Approximate values: calculated results with some random noise added.

Here the segregation energy per defect for Σ9(114) Cu GB + S_Cu (loose site) is given by approximate HSE06 (Ansatz, on a learned potential's structure, coarse mesh) as about 0.03 eV.
Question: For the Ru (11-22) grain boundary with O at interstitial site 3, what is the segregation energy per defect in approximate r²SCAN (Ansatz, on a learned potential's structure, coarse mesh)? Answer: about -0.4 eV.
With the approximate r²SCAN (VASP, on a learned potential's structure, cutoff ev: 450, mesh ang: 32, semicore: True) functional, the segregation energy per defect for a (11-22) grain boundary in Ru with S at interstitial site 1 and vacancies at both the expanded site and the compressed site works out to about -1.7 eV.
The predicted segregation energy per defect for a Σ27(115) grain boundary in Cu with O for its roomy atom, in a 3-fold cell, using approximate r²SCAN (Ansatz, on a learned potential's structure, mesh ang: 32), is about 0.2 eV.
The approximate r²SCAN (Ansatz, on a learned potential's structure, mesh ang: 32) data give the segregation energy per defect for a Σ11(113) grain boundary in Cu with O at interstitial site 1 (2-fold supercell) as -0.38 eV.
The segregation energy per defect for a Σ13(510) grain boundary in Mo with vacancies at both the loose site and the tight site, according to approximate r²SCAN (Ansatz, on a learned potential's structure, mesh ang: 32), is about -2.9 eV.
